Surrogate-model predictions

According to estimated HSE06, Ag on In's site next to Ca on In's site in cubic In2O3 has a pair binding energy (Ag_In(0) + Ca_In(-1) → Ag_In–Ca_In(-1)) of 0.4 eV.